Estimated by a model fitted to DFT

* monoclinic Ga2O3, nearest-neighbor pair of a Zr atom occupying a Ga site and Mo at a Ga site: surrogate HSE06 (remark: shallow levels aren't counted) +3/+2 charge-state transition energy above the VBM 1.7 eV
* α-Al2O3 (R-3c), Sn on Al's site next to interstitial Cl: estimated HSE06 (remark: shallow levels aren't counted) transition level above valence band (0/-2) 6.1 eV
* silicon, Pt on Si's site next to interstitial Si: ML-predicted HSE06 (remark: shallow levels aren't counted) transition level above valence band (+2/+1) 0.23 eV
* 4H-SiC (P63mc), Cl on C's site next to S on C's site: ML-estimated HSE06 (remark: shallow levels aren't counted) +4/+3 thermodynamic level (from VBM) 1.08 eV
* diamond, Lu-on-C substitution with N occupying one C site as its nearest neighbour: ML-estimated HSE06 (remark: shallow levels aren't counted) 0/-1 level, VBM-referenced 4.57 eV
* α-quartz SiO2, Ga_Si substitutional defect adjacent to Ag occupying one Si site: ML-HSE06 (remark: shallow levels aren't counted) energy of the -1/-2 transition above the valence band top 2.76 eV
* monoclinic HfO2, first-neighbour pair formed by Li occupying one Hf site and the Ag-on-Hf substitution: ML-estimated HSE06 (remark: shallow levels aren't counted) transition level above valence band (-5/-6) 2.9 eV
* HfSiO4 (I41/amd), antimony replacing a hafnium atom beside copper on the hafnium site: ML-predicted HSE06 (remark: shallow levels aren't counted) ε(-2/-4) − E_V 5.09 eV
* zinc-blende GaSb (F-43m), Nb at a site normally held by Ga adjacent to F at a site normally held by Sb: estimated HSE06 (remark: shallow levels aren't counted) energy of the +2/0 transition above the valence band top 0.24 eV
* monoclinic ZrO2 (P21/c), first-neighbour pair formed by W on the Zr sublattice and the N_O substitutional defect: ML-predicted HSE06 (remark: shallow levels aren't counted) thermodynamic +7/+6 level above the valence band 0.54 eV
* B4 ZnO, Cd on Zn's site next to Mg on Zn's site: ML-HSE06 (remark: shallow levels aren't counted) +1/0 level, VBM-referenced 0.3 eV